fwiw the ML-estimated bulk modulus of Cr2 Sc1 is 142 GPa

The ML-estimated bulk modulus characteristic of CoPd3O6 is 182 GPa.

Se9 Ta2 (RT): ML-estimated volume modulus = 28 GPa

As for As1 S4 Sc1, its ML-estimated bulk modulus is 29.0 GPa.